Formula, Symmetry, Theory, Surface energy [J/m2]
TcZn15Sn16Sb24N8(010) surface, "P1, no. 1", ML-r2SCAN, 0.5